Q: What does ML-r2SCAN+rVV10 give for the rhodium (111) [Fm-3m]/boron phosphide (110) [F-43m] interface (remark: this method failed a lab check)?
A: The ideal work of separation (W_sep) is 3.66 J/m2.

Q: What does ML-r2SCAN+rVV10 give for the magnesium ditelluride (100) [Pa-3]/lithium hexafluorozirconate (10-10) [P-31m] interface (remark: this method failed a lab check)?
A: The ideal work of separation (W_sep) is 0.27 J/m2.

Task: estimate the ML-r2SCAN+rVV10 result for the silver (111) [Fm-3m]/magnesium (10-10) [P6_3/mmc] interface (remark: this method failed a lab check).
Answer: ideal work of separation (W_sep) 1.83 J/m2

Task: estimate the ML-r2SCAN+rVV10 result for the tungsten diboride (10-12) [P6_3/mmc]/lithium chloride (100) [Fm-3m] interface (remark: this method failed a lab check).
Answer: ideal work of separation (W_sep) 0.51 J/m2